Rough figures, taken from calculations and perturbed at random.

According to approximate r2SCAN (Ansatz, on VASP's structure, cells: 2), the change in electron Schottky barrier height for As for Si in plane 2 (site 2, with 1 Co and 4 Si as neighbours) at a contact of amorphous Co0.50Si0.50 on Si, sample 1 equals about -0.27 eV.
When As_Si in the film at the a-Ti$_{0.50}$Si$_{0.50}$/Si interface (sample 4, site 5, neighbors: 7 Ti, 1 Si) is treated with approximate r2SCAN (VASP, relaxed), the change in electron Schottky barrier height is 0.11 eV.
The value we adopt for the approximate HSE06 with spin–orbit coupling change in electron Schottky barrier height of sample 9 of the contact of amorphous Ti$_{0.50}$Si$_{0.50}$ on silicon with Si replaced by Ga at plane 4, site 4 (4 Si neighbours) is about 0.72 eV.
[approximate HSE06 with spin–orbit coupling] The change in electron Schottky barrier height for P substituting for Ge in atomic layer 1 (site 7, coordinated by 3 Ti, 1 Ge and 2 Si) in wide sample 2 of the interface between Si$_{0.5}$Ge$_{0.5}$ and amorphous Ti$_{0.50}$(Si,Ge)0.50 is -0.06 eV.
For reference, the approximate HSE06 (VASP, unrelaxed, spin: True) change in electron Schottky barrier height for Al for Ge in plane 1 (site 4, with 3 Ti, 2 Ge and 1 Si as neighbours) at a contact of amorphous Ti0.50(Si,Ge)0.50 on Si0.5Ge0.5, sample 9 is 0.19 eV.
We consider B_Ge in the film at the a-Ti$_{0.50}$Ge$_{0.50}$/Ge interface (sample 3, site 5, neighbors: 5 Ti, 3 Ge), for which the approximate HSE06 (VASP, unrelaxed, k points: 2) change in electron Schottky barrier height is about 0.13 eV.
According to approximate r2SCAN (VASP, relaxed, spin orbit: False), the change in electron Schottky barrier height for substitutional Sb on Ge site 3 of plane 2, with 1 Ge and 3 Si nearest neighbors, in sample 11 of an amorphous Ti$_{0.50}$(Si,Ge)0.50 contact to Si$_{0.5}$Ge$_{0.5}$ equals about -0.6 eV.
When B for Si in plane 2 (site 1, with 3 Ge and 1 Si as neighbours) at a contact of amorphous Ti0.50(Si,Ge)0.50 on Si0.5Ge0.5, wide sample 9 is treated with approximate r2SCAN (VASP, relaxed), the change in electron Schottky barrier height is about 0.17 eV.
Note that the approximate r2SCAN (Ansatz, on VASP's structure, k points: 3) change in electron Schottky barrier height for the phosphorus atom replacing silicon at film site 23, with 7 titanium and 2 silicon neighbours, in wide sample 7 of an amorphous Ti$_{0.50}$Si$_{0.50}$ contact to silicon is about 0.01 eV.
The approximate HSE06 with spin–orbit coupling value of the change in electron Schottky barrier height for the C_Si defect coordinated to 1 Ti and 4 Si at site 1 in plane 1 of Si/a-Ti$_{0.50}$Si$_{0.50}$ junction sample 4 is about 0.22 eV.
In the approximate r2SCAN (VASP, relaxed, cells: 2) description of the boron atom replacing silicon at film site 1, with 2 titanium and 4 silicon neighbours, in wide sample 4 of an amorphous Ti$_{0.50}$Si$_{0.50}$ contact to silicon, the change in electron Schottky barrier height is about 0.02 eV.
The approximate r2SCAN (VASP, unrelaxed, k points: 4, spin orbit: False) functional places the change in electron Schottky barrier height for sample 3 of the contact of amorphous Ni$_{0.50}$Si$_{0.50}$ on silicon with Si replaced by Sb at plane 3, site 1 (4 Si neighbours) at about -0.8 eV.
What does approximate r2SCAN (VASP, relaxed, spin orbit: False) give for the change in electron Schottky barrier height of the Sn_Si defect coordinated to 2 Zr and 4 Si at site 3 in plane 2 of Si/a-Zr$_{0.50}$Si$_{0.50}$ junction sample 2? -0.17 eV.
For sample 1 of the contact of amorphous Ti$_{0.62}$Si$_{0.38}$ on silicon with Si replaced by In at plane 2, site 1 (4 Si neighbours), we find the approximate r2SCAN (VASP, relaxed, spin orbit: False) change in electron Schottky barrier height to be 0.33 eV.
The approximate HSE06 with spin–orbit coupling value of the change in electron Schottky barrier height for the As impurity occupying Si site 1 in layer 4 of an amorphous Ti$_{0.50}$(Si,Ge)0.50 contact to Si$_{0.5}$Ge$_{0.5}$ (2 Ge and 2 Si neighbors, wide sample 3) is -0.28 eV.
